ML-r²SCAN predicts that AlBiScTe3 [R-3m] (remark: without LO-TO splitting) has a top zone-centre optical mode of 352 cm^-1.
ML-r²SCAN gives B3Nb2O16Rb3 [I-42m] an electronic contribution to the dielectric constant from r2SCAN of 2.73.
an ML model of a dielectric-dependent hybrid with spin–orbit coupling gives the β-Al1.5In0.25Ga0.25O3/β-Al0.75In0.5Ga0.75O3 interface on β-Al1.25Ga0.75O3(001) (remark: this method failed a lab check) a CBM of β-Al0.75In0.5Ga0.75O3 relative to β-Al1.5In0.25Ga0.25O3 of -0.94 eV.
ML-HSE06 gives an arsenic vacancy defect (Vac_As) in As3Be2Ge2P [C2] (remark: further charges may be stable) a (0/-) CTL above the VBM of 0.77 eV.
ML-r2SCAN with HSE06 band edges gives Ta on Ga's site in GaTaO4 [P2/c] (remark: further charges may be stable) a (+/0) CTL above the VBM of 4.70 eV.
ML-HSE06 gives Sb vacancy in Be6AlIn2Sb3Te6 [P-1] (remark: further charges may be stable) a (+/0) CTL above the VBM of 0.56 eV.
ML-r²SCAN predicts that CuHPt [Cm] has a Drude plasma frequency of 6.16 eV.
ML-r²SCAN predicts that AlBaSn3 [Cmcm] has a bulk modulus B_0 of 44.3 GPa.
ML-HSE06 with spin–orbit coupling gives the InxGa1−xAs (x = 0.9375)/InxAl1−xAs (x = 0.5) interface on GaAs(001) (remark: this method failed a lab check) a VBM of In0.9375Ga0.0625As relative to In0.5Al0.5As of 0.42 eV.
ML-r2SCAN+rVV10 predicts that α-W(100) covered by NaCl-type LaBi(100) (remark: this method failed a lab check) has a work of interfacial separation of 2.61 J/m².
ML-r2SCAN+rVV10 predicts that K4P2O6·4H2O [P21/c] has an estimated VBM–CBM gap of 5.16 eV.
ML-r2SCAN+rVV10 with HSE06 band edges predicts that the tetragonal InGaAs2(100) [zincblende (110)]/cuprite Cu2O(111) heterojunction has a VBM of InGaAs2 relative to Cu2O of 0.55 eV.
ML-r2SCAN+rVV10 predicts that AlLi3Te3 [Cmc21] has an enthalpy of formation of -0.95 eV/atom.
ML-r2SCAN+rVV10 gives CdMnAl4Se8 [P-4] an effective mass (holes) of 4.4 m0.
ML-DD-RSH-CAM predicts that O vacancy in C12H10O12Pb3 [C2/c] (remark: further charges may be stable) has a (+/0) CTL above the VBM of 2.97 eV.
ML-r²SCAN gives CoF5Ni2 [P2/c] an enthalpy of formation of -2.03 eV/atom.